These calculated values have been blurred a little, so none is exact.

Modelling Mg on B's site next to N on B's site in h-BN (P63/mmc) with approximate r2SCAN, one finds that the ε(+1/0) − Ev is about 0.9 eV.
Within the approximate HSE06 approximation, the ε(−1/−2) − Ev for Ge on Al's site next to Sc on Al's site in wurtzite AlN (P63mc) (remark: some electrons of Ge_Al–Sc_Al(-2) may be the host's own) takes the value 5.35 eV.
Result for the F-Sr pair (F(O)–Sr(Zr)) in monoclinic zirconia (P2_1/c, monoclinic) (remark: the host may rearrange around F_O–Sr_Zr(+2); the host may rearrange around F_O–Sr_Zr(+1)), approximate HSE06 level, ε(+2/+1) − Ev: about 0.53 eV.
Approximate HSE06 puts the ε(+5/+3) − Ev for the C-H pair (C(O)–H(i)) in bixbyite indium oxide (Ia-3, cubic) (remark: the host may rearrange around C_O–H_i(+5); C_O–H_i(+5) may not be converged; the host may rearrange around C_O–H_i(+3)) at 1.94 eV.
